ML-r2SCAN gives a TiC/GaSb(110) Schottky junction an interface energy of 0.87 J/m².
ML-r2SCAN predicts that a PtGe2/ZnO(000-1) Schottky junction has an interface energy of 1.13 J/m².
ML-r2SCAN predicts that an AuGa2/AlN(10-10) Schottky junction has an interface energy of 1.73 J/m².
ML-r2SCAN gives HfMo2 on AlAs(001) an interface energy of 0.72 J/m².
ML-r2SCAN predicts that a Nb3Au/InAlP2(001) Schottky junction has an interface energy of 0.10 J/m².
ML-r2SCAN predicts that ZrGe2 on Cd2SeTe(110) has an interface energy of 0.27 J/m².
ML-r2SCAN gives a ZrRu/ZnSe(110) Schottky junction an interface energy of 0.53 J/m².
ML-r2SCAN predicts that a CaSi/3C-SiC(001) Schottky junction has an interface energy of 1.77 J/m².
ML-r2SCAN gives a TiAl3/GaP(110) Schottky junction an interface energy of 0.92 J/m².
ML-r2SCAN gives Rh on BeTe(110) an interface energy of 0.52 J/m².
ML-r2SCAN gives Ni2In3 on Si(110) an interface energy of 0.70 J/m².
ML-r2SCAN predicts that an YIn/ZnSe(110) Schottky junction has an interface energy of -1.54 J/m².
ML-r2SCAN predicts that Er3Si5 on AlGaAs2(110) has an interface energy of -0.02 J/m².
ML-r2SCAN predicts that a TaB/In2AsP(001) Schottky junction has an interface energy of 1.62 J/m².
ML-r2SCAN predicts that a Pt3In/BeTe(001) Schottky junction has an interface energy of 0.49 J/m².
ML-r2SCAN gives Lu3Si5 on AlGaN2(000-1) an interface energy of 0.03 J/m².
ML-r2SCAN predicts that a PtAl2/diamond(001) Schottky junction has an interface energy of 4.12 J/m².
ML-r2SCAN gives Pd5In3 on BAs(001) an interface energy of 0.76 J/m².
ML-r2SCAN gives Pd3Sn on ZnS(001) an interface energy of 1.17 J/m².
ML-r2SCAN predicts that a ZrGa/InGaP2(110) Schottky junction has an interface energy of -0.11 J/m².
ML-r2SCAN gives Ti4P3 on Si(001), with segregated Be an interface energy of 1.26 J/m².
ML-r2SCAN gives an Ir/6H-SiC(0001) Schottky junction an interface energy of 0.13 J/m².
ML-r2SCAN predicts that a HfRh3/AlAs(001) Schottky junction has an interface energy of 0.41 J/m².
ML-r2SCAN predicts that RhO2 on β-Ga2O3(-201) has an interface energy of 1.77 J/m².
ML-r2SCAN gives a Ti3Pt5/AlSb(110) Schottky junction an interface energy of 0.35 J/m².
ML-r2SCAN predicts that a Hf2Au/GaN(000-1) Schottky junction has an interface energy of -0.29 J/m².
ML-r2SCAN predicts that a Fe/AlGaSb2(001) Schottky junction has an interface energy of 3.27 J/m².
ML-r2SCAN predicts that a CrSi/Ge(111) Schottky junction has an interface energy of 1.55 J/m².
ML-r2SCAN gives a Sc5Si3/Si(001) Schottky junction an interface energy of 0.85 J/m².
ML-r2SCAN predicts that Ir2P on GaSb(001) has an interface energy of 0.68 J/m².
ML-r2SCAN gives an IrTe2/Si(110) Schottky junction, with interfacial Te an interface energy of 0.49 J/m².
ML-r2SCAN predicts that Ca2In on AlN(10-10) has an interface energy of 1.37 J/m².